Estimates, from a fitted model

# ML-estimated thermal conductivity [W/mK]; ML-estimated formation enthalpy [eV/atom]; ML-estimated Debye temperature [K]
LaAsSe2S2 (P-1), 1.18 -1.1 215
Yb3MgNbSb2S11, 0.83 -1.4 263
AsH5, 3.50 0.14 209
Tl9As3PbS10, 0.332 -0.35 121
Lu6Si2O13, 3.27 -3.7 403
Sb0.03As0.97, 5.9 0.01 266
CoRu2O5, 8.0 -1.2 459
samarium aluminum oxide (Sm3Al5O12), 8.3 -3.6 638